{"formula": "Cd(0001)/MgF2(100)", "xc": "ML-r2SCAN+rVV10", "remark": "this method failed a lab check", "interfacial cleavage energy [J m⁻²]": 0.25}
{"formula": "Ir(111)/PbF2(110)", "xc": "ML-r2SCAN+rVV10", "remark": "this method failed a lab check", "interfacial cleavage energy [J m⁻²]": 0.69}
{"formula": "Rh(111)/ZrSi2(001)", "xc": "ML-r2SCAN+rVV10", "remark": "this method failed a lab check", "interfacial cleavage energy [J m⁻²]": 4.81}
{"formula": "Pb(001)/ZnF2(100)", "xc": "ML-r2SCAN+rVV10", "remark": "this method failed a lab check", "interfacial cleavage energy [J m⁻²]": 0.27}
{"formula": "Sn(100)/PdSi(111)", "xc": "ML-r2SCAN+rVV10", "remark": "this method failed a lab check", "interfacial cleavage energy [J m⁻²]": 1.60}
{"formula": "Ga(010)/Pt2Si(112)", "xc": "ML-r2SCAN+rVV10", "remark": "this method failed a lab check", "interfacial cleavage energy [J m⁻²]": 2.56}
{"formula": "Fe(110)/MoSi2(001)", "xc": "ML-r2SCAN+rVV10", "remark": "this method failed a lab check", "interfacial cleavage energy [J m⁻²]": 4.28}
{"formula": "Ni(111)/SrO(001)", "xc": "ML-r2SCAN+rVV10", "remark": "this method failed a lab check", "interfacial cleavage energy [J m⁻²]": 1.04}